Surrogate-model predictions

Au(110) deposited on Cu3NbS4(110) by surrogate r2SCAN+rVV10 (remark: this method failed a lab check: work of separation) -> interface separation energy 1.09 J/m2
PtSb(10-11) deposited on CaF2(110) by surrogate r2SCAN+rVV10 (remark: this method failed a lab check: work of separation) -> interface separation energy 0.49 J/m2